Surrogate-model predictions

surrogate r2SCAN predicts that the Si interstitial with charge +2 in TiO2 [P42/mnm] (rutile) has a long-range migration barrier of 1.09 eV.

surrogate r2SCAN predicts that interstitially diffusing C in the +2 charge state in AlAs [F-43m] (zinc-blende) has a migration barrier of 0.92 eV.

ML-predicted r2SCAN predicts that Mn substituting Ga and migrating via a Ga vacancy [+1] in GaAs [F-43m] (zinc-blende) has a migration barrier of 2.24 eV.

ML-predicted HSE06 predicts that Ge hopping via vacancies in ZnS [F-43m] (zinc-blende, on Zn's site, paired with a vacancy of Zn, charge 0) has a migration barrier of 1.86 eV.

ML-HSE06 predicts that the I_O-V_O pair, q = +3 in θ-Al2O3 has a diffusion barrier of 2.81 eV.

ML-r2SCAN predicts that interstitial Br diffusion in Si [Fd-3m] (diamond-cubic, charge +3) has a migration energy of 2 eV.

ML-predicted HSE06 predicts that Mn_i [+2] in Sc2O3 (bixbyite) has a migration barrier of 1.01 eV.

ML-predicted r2SCAN predicts that Mn on interstitial sites in charge state 0 in quartz-type GeO2 has a kinetic barrier to long-range diffusion of 0.36 eV.

surrogate r2SCAN predicts that interstitially diffusing F, q = +1 in zinc-blende ZnTe has a diffusion barrier of 0.72 eV.

ML-estimated r2SCAN gives Sn hopping via vacancies in SiC [P63mc] (4H, on C's site, paired with a vacancy of C, charge 0) a long-range migration barrier of 5.91 eV.

estimated r2SCAN gives the -1 state of diffusing Ag interstitials in HfSiO4 (zircon-type) a migration barrier of 0.24 eV.

ML-estimated r2SCAN gives the Pd interstitial with charge +2 in β-Si3N4 a long-range migration barrier of 0.39 eV.

surrogate r2SCAN predicts that the Pt interstitial in the +2 charge state in zinc-blende InP has a migration barrier of 1.05 eV.

ML-HSE06 gives W migration by the vacancy mechanism in GaN [P63mc] (wurtzite, on Ga's site, paired with a vacancy of Ga, charge -3) a kinetic barrier to long-range diffusion of 2.63 eV.

ML-predicted r2SCAN gives interstitial Cr atoms carrying total charge +3 in YF3 (orthorhombic) a migration barrier of 1.86 eV.

ML-HSE06 predicts that mobile interstitial Ru with charge +1 in SiGe, ordered as zinc blende (the real alloy is random) has a migration barrier of 0.89 eV.